ML estimates.

With ML-r²SCAN, we obtain for Ti₃HfO (#63) a resistivity ρ at 300 K of 45.9 uOhm cm. With ML-r2SCAN+rVV10, we obtain for iron (110) on top of TiSi-terminated Mn5Si3-structured pentatitanium trisilicide (0001) (remark: this method failed a lab check) a separation work of 3.96 J/m². With ML-r²SCAN, we obtain for the (0 1 0) facet of CsTa₃O₈ (#63) a valence band maximum below the vacuum level of 5.47 eV. Calculations on Hf₂Ga₃ in contact with gallium nitride (0001̄) with ML-r2SCAN with HSE06 band edges (remark: this method failed a lab check) yield a φBn of 1.07 eV. With ML-r²SCAN, we obtain for amorphous SiO2/HfO2 with an oxide layer of 75% Ge and 25% Eu (remark: a learned potential made the glass; this method failed a lab check; the HfO2 is largely crystalline) a threshold-voltage change (ΔVTH) of -0.176 V. Calculations on Rh₇AlAs₂ (#71) with ML-r2SCAN, from the Fermi surface yield a mean plasma frequency of 3.65 eV. Calculations on the (1 1 0) facet of BaHfN₂ (#122) (from the bulk band edges) with ML-r²SCAN yield a valence band maximum below the vacuum level of 3.23 eV. Calculations on Cs-site Sr in CsLiUSe₃ (#63) with ML-r2SCAN with HSE06 band edges (remark: further charges may be stable) yield an E(1+/0) - E_VBM of 1.88 eV.